Machine-learning estimates for materials that may not exist

the InₓGa₁₋ₓSb (x = 0.25)–GaAs₁₋ₓPₓ (x = 0.4375) heterointerface on In₀.₃₇₅Al₀.₆₂₅As(001) was studied in ML-HSE06 + spin-orbit coupling (remark: this method failed a lab check), where its band offset CBM(GaAs₀.₅₆₂₅P₀.₄₃₇₅) − CBM(In₀.₂₅Ga₀.₇₅Sb) equals -0.14 eV.
Al0.25Ga0.75As0.0625Sb0.9375/Hg0.1875Zn0.25Cd0.3125Mg0.25Se on GaSb(001) was studied in ML-HSE06 + spin-orbit coupling (remark: this method failed a lab check), where its band offset CBM(Hg₀.₁₈₇₅Zn₀.₂₅Cd₀.₃₁₂₅Mg₀.₂₅Se) − CBM(Al₀.₂₅Ga₀.₇₅As₀.₀₆₂₅Sb₀.₉₃₇₅) equals -0.68 eV.
Within ML-HSE06 + spin-orbit coupling, the AlₓGa₁₋ₓSb (x = 0.125)–In₀.₉₃₇₅Al₀.₀₆₂₅As₀.₇₅Sb₀.₂₅ heterointerface on AlAs₀.₅₆₂₅Sb₀.₄₃₇₅(001) (remark: this method failed a lab check) is found to have a band offset CBM(In₀.₉₃₇₅Al₀.₀₆₂₅As₀.₇₅Sb₀.₂₅) − CBM(Al₀.₁₂₅Ga₀.₈₇₅Sb) of -0.90 eV.
Within ML-HSE06 + spin-orbit coupling, the ZnₓCd₁₋ₓSe (x = 0.4375)–InₓGa₁₋ₓP (x = 0.625) heterointerface on AlAs₀.₈₇₅Sb₀.₁₂₅(001) (remark: this method failed a lab check) is found to have a band offset CBM(In₀.₆₂₅Ga₀.₃₇₅P) − CBM(Zn₀.₄₃₇₅Cd₀.₅₆₂₅Se) of 0.33 eV.
Within ML-HSE06 + spin-orbit coupling, In0.1875Ga0.8125Sb/Al0.3125Ga0.6875Sb on GaSb(001) (remark: this method failed a lab check) is found to have a band offset CBM(Al₀.₃₁₂₅Ga₀.₆₈₇₅Sb) − CBM(In₀.₁₈₇₅Ga₀.₈₁₂₅Sb) of 0.36 eV.
Within ML-HSE06 + spin-orbit coupling, the In₀.₇₅Ga₀.₂₅As₀.₈₁₂₅Sb₀.₁₈₇₅–In₀.₈₇₅Ga₀.₁₂₅As₀.₈₁₂₅Sb₀.₁₈₇₅ heterointerface on InAs(110) (remark: this method failed a lab check) is found to have a band offset CBM(In₀.₈₇₅Ga₀.₁₂₅As₀.₈₁₂₅Sb₀.₁₈₇₅) − CBM(In₀.₇₅Ga₀.₂₅As₀.₈₁₂₅Sb₀.₁₈₇₅) of 0.01 eV.
Within ML-HSE06 + spin-orbit coupling, the InAs₁₋ₓPₓ (x = 0.6875)–Al₀.₆₈₇₅Ga₀.₃₁₂₅As₀.₅Sb₀.₅ heterointerface on In₀.₉₃₇₅Al₀.₀₆₂₅As(001) (remark: this method failed a lab check) is found to have a band offset CBM(Al₀.₆₈₇₅Ga₀.₃₁₂₅As₀.₅Sb₀.₅) − CBM(InAs₀.₃₁₂₅P₀.₆₈₇₅) of 0.82 eV.
the InₓGa₁₋ₓAs (x = 0.5625)–In₀.₅₆₂₅Ga₀.₄₃₇₅As₀.₃₁₂₅P₀.₆₈₇₅ heterointerface on Al₀.₈₁₂₅Ga₀.₁₈₇₅P(001) was studied in ML-HSE06 + spin-orbit coupling (remark: this method failed a lab check), where its band offset CBM(In₀.₅₆₂₅Ga₀.₄₃₇₅As₀.₃₁₂₅P₀.₆₈₇₅) − CBM(In₀.₅₆₂₅Ga₀.₄₃₇₅As) equals 0.32 eV.
Within ML-HSE06 + spin-orbit coupling, the Si₁₋ₓGeₓ (x = 0.875)–In₀.₂₅Ga₀.₇₅As₀.₇₅P₀.₂₅ heterointerface on GaAs(001) (remark: this method failed a lab check) is found to have a band offset CBM(In₀.₂₅Ga₀.₇₅As₀.₇₅P₀.₂₅) − CBM(Si₀.₁₂₅Ge₀.₈₇₅) of -0.10 eV.
the InₓGa₁₋ₓAs (x = 0.8125)–GaAs heterointerface on GaAs(001) was studied in ML-HSE06 + spin-orbit coupling (remark: this method failed a lab check), where its band offset CBM(GaAs) − CBM(In₀.₈₁₂₅Ga₀.₁₈₇₅As) equals 0.55 eV.
the In₀.₂₅Ga₀.₇₅As₀.₃₁₂₅Sb₀.₆₈₇₅–In₀.₀₆₂₅Al₀.₂₅Ga₀.₆₈₇₅Sb heterointerface on InP(001) was studied in ML-HSE06 + spin-orbit coupling (remark: this method failed a lab check), where its band offset CBM(In₀.₀₆₂₅Al₀.₂₅Ga₀.₆₈₇₅Sb) − CBM(In₀.₂₅Ga₀.₇₅As₀.₃₁₂₅Sb₀.₆₈₇₅) equals 0.41 eV.
the MgS–InₓGa₁₋ₓAs (x = 0.4375) heterointerface on GaAs(001) was studied in ML-HSE06 + spin-orbit coupling (remark: this method failed a lab check), where its band offset CBM(In₀.₄₃₇₅Ga₀.₅₆₂₅As) − CBM(MgS) equals -0.91 eV.
the InₓAl₁₋ₓP (x = 0.0625)–InₓGa₁₋ₓAs (x = 0.375) heterointerface on In₀.₄₃₇₅Al₀.₅₆₂₅P(110) was studied in ML-HSE06 + spin-orbit coupling (remark: this method failed a lab check), where its band offset CBM(In₀.₃₇₅Ga₀.₆₂₅As) − CBM(In₀.₀₆₂₅Al₀.₉₃₇₅P) equals -0.12 eV.
Within ML-HSE06 + spin-orbit coupling, the AlAs₁₋ₓPₓ (x = 0.875)–In₀.₁₂₅Ga₀.₈₇₅As₀.₆₂₅P₀.₃₇₅ heterointerface on Ge(001) (remark: this method failed a lab check) is found to have a band offset CBM(In₀.₁₂₅Ga₀.₈₇₅As₀.₆₂₅P₀.₃₇₅) − CBM(AlAs₀.₁₂₅P₀.₈₇₅) of 0.37 eV.
Within ML-HSE06 + spin-orbit coupling, the CdTe–CdS₁₋ₓTeₓ (x = 0.9375) heterointerface on CdTe(001) (remark: this method failed a lab check) is found to have a band offset CBM(CdS₀.₀₆₂₅Te₀.₉₃₇₅) − CBM(CdTe) of -0.10 eV.
Within ML-HSE06 + spin-orbit coupling, the InₓAl₁₋ₓSb (x = 0.875)–InₓGa₁₋ₓSb (x = 0.6875) heterointerface on InSb(110) (remark: this method failed a lab check) is found to have a band offset CBM(In₀.₆₈₇₅Ga₀.₃₁₂₅Sb) − CBM(In₀.₈₇₅Al₀.₁₂₅Sb) of -0.28 eV.
the InₓGa₁₋ₓAs (x = 0.5)–ZnSe heterointerface on AlP₀.₁₈₇₅Sb₀.₈₁₂₅(001) was studied in ML-HSE06 + spin-orbit coupling (remark: this method failed a lab check), where its band offset CBM(ZnSe) − CBM(In₀.₅Ga₀.₅As) equals 0.59 eV.
Within ML-HSE06 + spin-orbit coupling, the In₀.₃₁₂₅Al₀.₀₆₂₅Ga₀.₆₂₅P–GaSb heterointerface on GaAs(110) (remark: this method failed a lab check) is found to have a band offset CBM(GaSb) − CBM(In₀.₃₁₂₅Al₀.₀₆₂₅Ga₀.₆₂₅P) of -0.25 eV.
Within ML-HSE06 + spin-orbit coupling, the Zn₀.₂₅Cd₀.₇₅S₀.₅Te₀.₅–ZnSe heterointerface on CdS₀.₁₂₅Se₀.₈₇₅(001) (remark: this method failed a lab check) is found to have a band offset CBM(ZnSe) − CBM(Zn₀.₂₅Cd₀.₇₅S₀.₅Te₀.₅) of 0.13 eV.
Within ML-HSE06 + spin-orbit coupling, the In₀.₃₇₅Al₀.₁₂₅Ga₀.₅As₀.₉₃₇₅P₀.₀₆₂₅–AlAs₁₋ₓSbₓ (x = 0.75) heterointerface on InP(001) (remark: this method failed a lab check) is found to have a band offset CBM(AlAs₀.₂₅Sb₀.₇₅) − CBM(In₀.₃₇₅Al₀.₁₂₅Ga₀.₅As₀.₉₃₇₅P₀.₀₆₂₅) of 0.68 eV.
the InₓGa₁₋ₓSb (x = 0.4375)–CdSe heterointerface on GaSb(001) was studied in ML-HSE06 + spin-orbit coupling (remark: this method failed a lab check), where its band offset CBM(CdSe) − CBM(In₀.₄₃₇₅Ga₀.₅₆₂₅Sb) equals -0.49 eV.
the InₓGa₁₋ₓAs (x = 0.375)–AlAs₁₋ₓSbₓ (x = 0.3125) heterointerface on InP(001) was studied in ML-HSE06 + spin-orbit coupling (remark: this method failed a lab check), where its band offset CBM(AlAs₀.₆₈₇₅Sb₀.₃₁₂₅) − CBM(In₀.₃₇₅Ga₀.₆₂₅As) equals 0.75 eV.
the InₓAl₁₋ₓP (x = 0.625)–Zn₀.₃₁₂₅Mg₀.₆₈₇₅S₀.₂₅Se₀.₇₅ heterointerface on AlAs₀.₈₇₅Sb₀.₁₂₅(001) was studied in ML-HSE06 + spin-orbit coupling (remark: this method failed a lab check), where its band offset CBM(Zn₀.₃₁₂₅Mg₀.₆₈₇₅S₀.₂₅Se₀.₇₅) − CBM(In₀.₆₂₅Al₀.₃₇₅P) equals -0.04 eV.
Ge/AlP on AlAs0.75Sb0.25(001) was studied in ML-HSE06 + spin-orbit coupling (remark: this method failed a lab check), where its band offset CBM(AlP) − CBM(Ge) equals -0.21 eV.
the InAs₁₋ₓPₓ (x = 0.5625)–Al₀.₆₂₅Ga₀.₃₇₅P₀.₂₅Sb₀.₇₅ heterointerface on In₀.₈₇₅Al₀.₁₂₅As(001) was studied in ML-HSE06 + spin-orbit coupling (remark: this method failed a lab check), where its band offset CBM(Al₀.₆₂₅Ga₀.₃₇₅P₀.₂₅Sb₀.₇₅) − CBM(InAs₀.₄₃₇₅P₀.₅₆₂₅) equals 0.87 eV.
the InP–GaAs₁₋ₓSbₓ (x = 0.375) heterointerface on InP(001) was studied in ML-HSE06 + spin-orbit coupling (remark: this method failed a lab check), where its band offset CBM(GaAs₀.₆₂₅Sb₀.₃₇₅) − CBM(InP) equals 0.04 eV.
the In₀.₁₂₅Al₀.₆₂₅Ga₀.₂₅N–AlₓGa₁₋ₓN (x = 0.3125) heterointerface on GaN(0001) was studied in ML-HSE06 + spin-orbit coupling (remark: this method failed a lab check), where its band offset CBM(Al₀.₃₁₂₅Ga₀.₆₈₇₅N) − CBM(In₀.₁₂₅Al₀.₆₂₅Ga₀.₂₅N) equals 0.03 eV.
the Al₀.₃₁₂₅Ga₀.₆₈₇₅As₀.₇₅P₀.₂₅–AlP heterointerface on GaAs(001) was studied in ML-HSE06 + spin-orbit coupling (remark: this method failed a lab check), where its band offset CBM(AlP) − CBM(Al₀.₃₁₂₅Ga₀.₆₈₇₅As₀.₇₅P₀.₂₅) equals -0.64 eV.
the Ge–GaAs₁₋ₓPₓ (x = 0.375) heterointerface on MgS(110) was studied in ML-HSE06 + spin-orbit coupling (remark: this method failed a lab check), where its band offset CBM(GaAs₀.₆₂₅P₀.₃₇₅) − CBM(Ge) equals 0.17 eV.
Within ML-HSE06 + spin-orbit coupling, In0.375Ga0.625As/Al0.125Ga0.875As0.25P0.75 on InP(001) (remark: this method failed a lab check) is found to have a band offset CBM(Al₀.₁₂₅Ga₀.₈₇₅As₀.₂₅P₀.₇₅) − CBM(In₀.₃₇₅Ga₀.₆₂₅As) of 0.43 eV.
InAs0.6875P0.3125/AlSb on InAs(001) was studied in ML-HSE06 + spin-orbit coupling (remark: this method failed a lab check), where its band offset CBM(AlSb) − CBM(InAs₀.₆₈₇₅P₀.₃₁₂₅) equals 1.23 eV.
the GaAs–ZnS₁₋ₓTeₓ (x = 0.625) heterointerface on GaP(001) was studied in ML-HSE06 + spin-orbit coupling (remark: this method failed a lab check), where its band offset CBM(ZnS₀.₃₇₅Te₀.₆₂₅) − CBM(GaAs) equals 0.03 eV.